Within an ML model of a learned potential, amorphous Al₀.₈₄Si₀.₁₆O₁.₅₈ is found to have a density of 2.8 g/cm³.

Within ML-r2SCAN+D3, amorphous Ga₀.₀₈Ge₀.₁₃As₀.₃₈Te₀.₃₅Se₀.₀₆ (remark: a learned potential made the glass) is found to have a formation energy of 0.0 eV/atom.